# Output of a DFT surrogate for real and hypothetical materials (not simulated directly)

1L PtS2 on a CoSi2 (111) electrode / ML-r2SCAN+rVV10 / unrelaxed W_sep 0.58 J m-2
monolayer antimonene on Tl(0001) / ML-r2SCAN+rVV10 / unrelaxed W_sep 0.49 J m-2
1L WSe2 on an Ag (100) electrode / ML-r2SCAN+rVV10 / unrelaxed W_sep 0.68 J m-2
1L SnO on a PdBi2 electrode / ML-r2SCAN+rVV10 / unrelaxed W_sep 0.25 J m-2
1L BiOI on an Ir (100) electrode / ML-r2SCAN+rVV10 / unrelaxed W_sep 0.97 J m-2
1L Sb2Te3 on a Pd (110) electrode / ML-r2SCAN+rVV10 / unrelaxed W_sep 2.59 J m-2
1L ZrNCl on a Cu (100) electrode / ML-r2SCAN+rVV10 / unrelaxed W_sep 0.44 J m-2
1L h-BN on a HfN (100) electrode / ML-r2SCAN+rVV10 / unrelaxed W_sep 0.54 J m-2
1L SnSe on an Al (110) electrode / ML-r2SCAN+rVV10 / unrelaxed W_sep 1.04 J m-2
1L WS2 on a Hf (0001) electrode / ML-r2SCAN+rVV10 / unrelaxed W_sep 2.57 J m-2
1L PdSe2 on a ZrC (100) electrode / ML-r2SCAN+rVV10 / unrelaxed W_sep 1.30 J m-2
1L GaSe on a Ta (100) electrode / ML-r2SCAN+rVV10 / unrelaxed W_sep 5.36 J m-2
1L GaTe on a graphite electrode / ML-r2SCAN+rVV10 / unrelaxed W_sep 0.26 J m-2
1L WSSe (Se side down) on a graphite electrode / ML-r2SCAN+rVV10 / unrelaxed W_sep 0.33 J m-2
1L GeSe on a Cd (10-10) electrode / ML-r2SCAN+rVV10 / unrelaxed W_sep 0.55 J m-2
1L PtSe2 on a Pt3Sn (111) electrode / ML-r2SCAN+rVV10 / unrelaxed W_sep 1.20 J m-2
1L phosphorene on a Nb2CS2 electrode / ML-r2SCAN+rVV10 / unrelaxed W_sep 0.33 J m-2
1L PtS2 on a Re (0001) electrode / ML-r2SCAN+rVV10 / unrelaxed W_sep 1.95 J m-2
monolayer WSSe (S side down) on Ag(111) / ML-r2SCAN+rVV10 / unrelaxed W_sep 0.65 J m-2
1L MoSi2N4 on a Bi (01-12) electrode / ML-r2SCAN+rVV10 / unrelaxed W_sep 0.29 J m-2
1L MoTe2 on a Pt (100) electrode / ML-r2SCAN+rVV10 / unrelaxed W_sep 1.73 J m-2
monolayer ZrS2 on ZrSiTe / ML-r2SCAN+rVV10 / unrelaxed W_sep 0.26 J m-2
1L WSe2 on a HfTe2 electrode / ML-r2SCAN+rVV10 / unrelaxed W_sep 0.26 J m-2
1L WSi2N4 on a Rh (110) electrode / ML-r2SCAN+rVV10 / unrelaxed W_sep 0.83 J m-2
1L GeS on an In (001) electrode / ML-r2SCAN+rVV10 / unrelaxed W_sep 0.46 J m-2
1L ZrNCl on a ZrSiS electrode / ML-r2SCAN+rVV10 / unrelaxed W_sep 0.24 J m-2
1L MoSe2 on a Nb2CS2 electrode / ML-r2SCAN+rVV10 / unrelaxed W_sep 0.37 J m-2
1L PtS2 on a TiC (100) electrode / ML-r2SCAN+rVV10 / unrelaxed W_sep 0.69 J m-2
monolayer ZrS3 on As(0001) / ML-r2SCAN+rVV10 / unrelaxed W_sep 0.30 J m-2
1L PbI2 on a Re (10-10) electrode / ML-r2SCAN+rVV10 / unrelaxed W_sep 0.66 J m-2
1L WSi2N4 on a Zn (10-10) electrode / ML-r2SCAN+rVV10 / unrelaxed W_sep 0.35 J m-2
1L ZrS2 on a Td-MoTe2 electrode / ML-r2SCAN+rVV10 / unrelaxed W_sep 0.27 J m-2